Machine-learning estimates, not calculations

| crystal | symmetry | case | method | result |
|---|---|---|---|---|
| zinc-blende SiGe | F-43m | 1NN complex of Nb at a site normally held by Ge with a single C atom replacing Si, an ordered alloy | ML-estimated HSE06 | binding energy when E_F lies at the conduction band's bottom 0.62 eV |
| ferroelectric orthorhombic HfO2 | - | complex of Sr at a site normally held by Hf and the Ag-on-Hf substitution at nearest-neighbour separation | ML-HSE06 | charge-conserving binding energy for Ag_Hf(-2) + Sr_Hf(-2) → Ag_Hf–Sr_Hf(-4) -0.23 eV |
| α-Al2O3 | R-3c | O at an interstitial site next to substitutional C on the O site | ML-HSE06 | binding energy of the pair in charge state +3 3.62 eV |
| silicon | - | Cu_i defect immediately neighbouring the Cl interstitial | ML-predicted HSE06 | binding energy (positive if they attract) (Fermi level at the conduction band's bottom) 0.88 eV |